KAsF6 (space group R-3, #148) by ML-G0W0 with spin-orbit coupling -> estimated bandgap energy 11.11 eV
MnSiO4 (space group I41md, #109), (100) facet by ML-r2SCAN+U -> VBM depth below vacuum 7.78 eV
CoTc electrode on amorphous HfSiO4 by ML-DFT (r2SCAN) (remark: a learned potential made the glass; this method failed a lab check) -> EWF 4.46 eV
Be3ZnTe4 (space group I-42m, #121), platinum substitutional on beryllium by an ML model of the study of a defect (r2SCAN+rVV10, against HSE06's band edges) (remark: further charges may be stable) -> ΔE_f of the defect at midgap under optimal growth conditions for its formation 1.73 eV
In0.4375Ga0.5625As0.125P0.875/GaAs0.875P0.125 on GaAs(110) by ML-HSE06 with spin–orbit coupling (remark: this method failed a lab check) -> VBO (first layer relative to the second layer) -0.33 eV
monolayer BiOBr on Pd(111) by ML-r2SCAN+rVV10 with HSE06 band edges (remark: this method failed a lab check) -> barrier height Φ_Bn -0.18 eV
La2MnCo2 (space group Immm, #71) by ML-DFT (r2SCAN) -> bulk modulus B 60 GPa
Er deposited on Ga2AsSb (001) by ML-DFT (r2SCAN) -> interfacial energy σ -3.29 J/m2
amorphous B0.8Si0.2O1.6/single-layer MoTe2 stack by ML-r2SCAN with hybrid band edges (remark: a learned potential made the glass; this method failed a lab check) -> CBO (insulator relative to the semiconductor) 2.98 eV
Ti2V3Si3 (space group P42/mmc, #131) by ML-DFT (r2SCAN) -> plasma frequency 2.32 eV
CoAl(110) on WO2(100) (tugarinovite structure) by ML-r2SCAN+rVV10 (remark: this method failed a lab check) -> interfacial work of separation 2.04 J/m2
Pb4GeO6 (space group Pbam), (041) surface by ML-DFT (r2SCAN) -> O adsorption energy (r2SCAN) 2.70 eV
SrSn2O2(OH)2 (space group P21/m, #11) by ML-r2SCAN+rVV10 -> m_h* 1.33 m0
PrHf4V10Ni7 (space group P-3m1, #164) by ML-DFT (r2SCAN) -> plasma frequency 1.77 eV
Co3O7 (space group I4/mmm, #139) by ML-DFT (r2SCAN) -> G 63 GPa
NaV3S6 (space group P-31m, #162) by ML-r2SCAN+rVV10 -> bulk modulus B 39.8 GPa
Ba4ZrIr2O12 (space group R-3m, #166), iridium vacancy hopping, ion charge: 3, path: the easiest by ML-r2SCAN on a learned potential's paths -> migration energy 2.77 eV
Ta4MnFeGe6 (space group P-3m1, #164) by ML-r2SCAN+rVV10 -> G 96 GPa
Ti3Nb3AlGaN2 (space group P63mc), (11-20) surface by ML-DFT (r2SCAN) -> specific surface energy 2.29 J/m2
SrTiN2 (space group P4/nmm), interstitial Na, in the growth that favours it most by ML-r2SCAN with HSE06 band edges (remark: further charges may be stable) -> ΔH_f (E_F = E_VBM + E_g/2) 1.10 eV
Ni3Pb electrode on amorphous Al2O3, with 2 O/nm² at the interface by ML-DFT (r2SCAN) (remark: a learned potential made the glass; this method failed a lab check) -> EWF 4.60 eV
Cs2Mn(SY4)2·6H2O (space group P21/c), (010) surface, from the bulk band edges by ML-r2SCAN+U -> VBM depth below vacuum 2.94 eV
BaSrCa2Sn4 (space group Amm2, #38) by an ML model of the bands' velocities (r2SCAN, with PBEsol's spin-orbit correction) -> Drude plasma frequency calculated with r2SCAN 1.97 eV
Nb3VB7 (space group Cmcm) by ML-DFT (r2SCAN) -> plasma frequency 4.38 eV
Ti3V on amorphous SiO2 by ML-DFT (r2SCAN) (remark: a learned potential made the glass; this method failed a lab check) -> EWF 3.75 eV
amorphous SiO2/HfO2 with an oxide layer of Pb by ML-DFT (r2SCAN) (remark: a learned potential made the glass; this method failed a lab check; the HfO2 is largely crystalline) -> threshold-voltage change (ΔV_TH) -0.914 V
La2PdThO6 (space group P4/mmm, #123) by ML-DFT (r2SCAN) -> estimated bandgap energy 0.00 eV
Ga2SiO4Cl2 (space group Pnma, #62) by ML-DFT (r2SCAN) -> mean κ_lat at room temperature with no phonon–isotope scattering (r2SCAN phonon BTE) 6.3 W/m-K
CuNi4In8 (space group I4/mmm, #139) by ML-DFT (r2SCAN) -> estimated bandgap energy 0.00 eV
junction between InxAl1−xAs (x = 0.1875) and InxGa1−xP (x = 0.5625) (substrate: GaSb(001)) by ML-HSE06 with spin–orbit coupling (remark: this method failed a lab check) -> CBO (second layer relative to the first layer) -0.36 eV
BaTi3 (space group C2/m, #12), (131) facet by ML-DFT (r2SCAN) -> work function 2.65 eV
ZnAlAsS (space group R3m), interstitial As by ML-r2SCAN with HSE06 band edges (remark: further charges may be stable) -> charge-state transition level (0/+) referenced to the VBM 0.94 eV